YZrFe4In2 in P-6m2, #187 by ML-r2SCAN => ε″ (interband, 3 eV) 12.7
Ta2Ge11Bi2Pd5O40 in P21 by ML-r2SCAN shifted to the HSE06 gap => photon energy hν at the 1 per micron onset of direct absorption 3.01 eV